Machine-learning estimates for real and hypothetical materials:

[ML-r2SCAN+rVV10] W-terminated tungsten carbide-structured WC(0001)–Tl(0001) interface (remark: this method failed a lab check): interfacial cleavage energy = 2.06 J m⁻²
[ML-r2SCAN+rVV10] δ-MoN-structured MoN(10−10)–In(101) interface (remark: this method failed a lab check): interfacial cleavage energy = 1.28 J m⁻²